| crystal | method | result |
|---|---|---|
| cubic Na2S (110)/orthorhombic BaTiO3 (100) heterostructure | ML-r2SCAN+rVV10 with HSE06 band edges | Ev(Na2S) - Ev(BaTiO3) 1.53 eV |
| rhombohedral Bi2Se3 (0001)/cubic K2O (111) heterostructure | ML-r2SCAN+rVV10 with HSE06 band edges | Ev(Bi2Se3) - Ev(K2O) -0.56 eV |